Surrogate-model predictions

When I4/mmm Na2HgO2(110) on Fm-3m GeTe(110) is calculated with ML-r2SCAN+rVV10, the work of separation W_sep is 0.5 J m⁻².

We ran ML-r2SCAN+rVV10 on P21/m TaSe3(10-1) on F-43m BN(110) (remark: this method failed a lab check: work of separation) and found that its work of separation W_sep is 0.3 J m⁻².

When P63/mmc Nb2GaC(0001) on P21/c Pt5Se4(001) is calculated with ML-r2SCAN+rVV10, the work of separation W_sep is 3.4 J m⁻².

We ran ML-r2SCAN+rVV10 on Pm-3n V3Sn(100) on I4/mcm Ni2B(110) and found that its work of separation W_sep is 4.4 J m⁻².

When Pm-3n W(100) on I4/mcm Ni2B(211) is calculated with ML-r2SCAN+rVV10, the work of separation W_sep is 5.3 J m⁻².

When a fcc Al (111)/c-BN (111)B junction is calculated with ML-r2SCAN+rVV10 (remark: this method failed a lab check: work of separation), the work of separation W_sep is 3.1 J m⁻².

When a rhombohedral Y2C (10-14)/cubic TaC (100) junction is calculated with ML-r2SCAN+rVV10, the work of separation W_sep is 2.4 J m⁻².

When Cmcm Pd3Te2(021) on Im-3m Nb(100) is calculated with ML-r2SCAN+rVV10, the work of separation W_sep is 4 J m⁻².

When a fcc Au (111)/cubic NaBr (100) junction is calculated with ML-r2SCAN+rVV10 (remark: this method failed a lab check: work of separation), the work of separation W_sep is 0.4 J m⁻².

We ran ML-r2SCAN+rVV10 on a rutile IrO2 (110)/cubic Rb2TeCl6 (100) junction (remark: this method failed a lab check: work of separation) and found that its work of separation W_sep is 0.6 J m⁻².

We ran ML-r2SCAN+rVV10 on an orthorhombic CaTi2O4 (001)/fcc Ag (100) junction and found that its work of separation W_sep is 1.6 J m⁻².

When the BaO-ended BaTiO3 (001)–Au (111) interface is calculated with ML-r2SCAN+rVV10 (remark: this method failed a lab check: a work of adhesion's change between two substrates), the work of separation W_sep is 0.8 J m⁻².

We ran ML-r2SCAN+rVV10 on the B-ended Ta2B (001)–Pt (001) interface (remark: this method has passed no lab check, and failed one on pairs that react) and found that its work of separation W_sep is 5.3 J m⁻².

We ran ML-r2SCAN+rVV10 on an orthorhombic Ru2Si (001)/hexagonal Mg (0001) junction and found that its work of separation W_sep is 2.7 J m⁻².

When Pnma ZrPtGe(001) on F-43m BeTe(100) is calculated with ML-r2SCAN+rVV10 (remark: this method failed a lab check: work of separation), the work of separation W_sep is 1.6 J m⁻².

We ran ML-r2SCAN+rVV10 on a B2 HoRh (110)/orthorhombic Y3Ge5 (010) junction and found that its work of separation W_sep is 2.2 J m⁻².